{"formula": "Th8Y3Ce4N15", "sg": "R-3m", "xc": "ML-DFT-r2SCAN", "mean atomic volume [Å^3/atom]": 17}
{"formula": "Bi2Pd4N", "sg": "P21/m", "xc": "ML-r2SCAN+rVV10", "mean atomic volume [Å^3/atom]": 18}